crystal, functional, valence band offset of YF3 with respect to Na3OCl [eV]
Pnma YF3(010) on Pm-3m Na3OCl(100), ML-r²SCAN+rVV10 with HSE06 band edges, -4.38